Ta3BS3O12: ML-estimated Debye temperature Θ_D = 323 K
# ML-estimated Debye temperature of Co10 Fe9 Ir1: 445 K
Sr8Ga7.8Si4Ge34.2 | ML-estimated θ_D | 300 K
At ambient conditions the ML-estimated characteristic Debye temperature of Ca1 Mn2 S3 (Pnma) is 350 K.